Predictions of a model fitted to DFT for materials that may not exist

BaTiO3/SrSn0.75Ti0.25O3 heterojunction grown on SrTiO3(001) | an ML model of a dielectric-dependent hybrid+SOC (remark: this method failed a lab check) | electron barrier from the first layer into the second: 1.43 eV
orthorhombic CsKMgH4 (space group Cmcm) | ML-r²SCAN | mean electron mass: 0.56 m_e
trigonal BaCu14O8 (space group P3_121) | ML-HSE | predicted band gap: 2.23 eV
trigonal Ca3Cu7Si4 (space group P31m) | ML-r²SCAN | energy of formation: -0.30 eV/atom
Fm-3m Al(111)/I-4 ZnGa2S4(100) | ML-r²SCAN+rVV10 with HSE06 band edges (remark: this method failed a lab check) | electron barrier: 1.44 eV
hexagonal Fe2Ir3Ru3 (space group P6_3/mmc), (11-20) facet | ML-r²SCAN | work function: 4.71 eV
monoclinic TlGa7Sc24N32 (space group Cm), (010) facet | ML-r²SCAN | surface energy: 1.72 J/m2
orthorhombic Ga2TcCl6 (space group Ibam) | ML-r²SCAN+rVV10 | energy of formation: -1.03 eV/atom
Pm-3m BaMoO3(100)/Fm-3m LiI(100) | ML-r²SCAN+rVV10 with HSE06 band edges (remark: this method failed a lab check) | electron barrier: 2.80 eV
CoAl(110) on IrSi(010) (MnP structure) | ML-r²SCAN+rVV10 (remark: this method failed a lab check) | work of separation: 3.89 J/m²
TaV2 on InAlAs2(001) | ML-r²SCAN | interface energy: 0.27 J/m²
rhombohedral LaBi16Sc15O48 (space group R3) | ML-r²SCAN | hole mass: 6.2 m_e